Estimates, from a fitted model

# ML-estimated elastic constant C33 [GPa]; ML-estimated formation enthalpy [eV/at.]; ML-estimated bulk modulus [GPa]; ML-estimated room-temperature thermal conductivity [W/(m K)]; ML-estimated volume per atom [Å³ per atom]
As5GeB2 = 112, -0.10, 61, 12, 18.0
Be6Ge3Bi2SeO17 = 182, -2.12, 90, 2.4, 11.9
calcium barium aluminum oxide (Ca0.1Ba0.9Al12O19) = 352, -3.48, 190, 6.7, 9.7
PtSi6 = 242, -0.19, 130, 15, 16.8
ZnF0.8H1.2 [P42/mnm] = 75, -1.05, 45, 3.5, 10.4
lithium cadmium gallium selenide (LiCdGa3Se6) = 58, -0.85, 39, 1.8, 25
CaNiTi2O6 = 291, -2.95, 170, 2.7, 10.7
cesium lanthanum chloride (CsLaCl4) = 45.0, -2.66, 24, 0.9, 31
Ba3Gd2Si2O10 = 191, -3.51, 110, 2.2, 15.1
Fe0.98Mg0.02CO3 = 132, -1.57, 120, 4.2, 9.8
F2 = 11.0, -0.22, 4.0, 2.3, 15.2
KSnAsH2O5 = 69, -1.57, 37, 1.5, 13.2
Ge3As4 = 86, -0.07, 47, 5.1, 23
CaIr2Ge2 = 199, -0.67, 130, 29, 17.8
aluminum yttrium nitride (Al0.7Y0.3N) = 268, -1.65, 160, 6.6, 11.9
YbSi2Ru2 [I4/mmm] = 204, -0.82, 150, 17, 16.2
intermetallic Dy0.9Er0.1 = 74, -0.07, 41, 7.7, 31
sodium calcium osmium oxide (NaCa3OsO6) = 208, -2.52, 110, 2.9, 12.6
thallium aluminum sulfide (TlAlS2) = 93, -1.02, 33, 1.1, 24
LiGaSn8Se8S2 = 59, -0.52, 34, 0.55, 26
CaIF = 20.7, -3.03, 24, 2.3, 25
lithium chromium sodium oxide (LiCrNaO4) = 81, -2.03, 41, 2.7, 13.1
TiRuO4 = 432, -2.19, 230, 7.3, 10.5
ScNi2Ge2C = 253, -0.46, 150, 19, 13.2